Neural-network predictions for real and hypothetical materials.

Dy3AlC (Pm-3m), (110) surface
functional: ML-r2SCAN meta-GGA
workfunction: 2.29 eV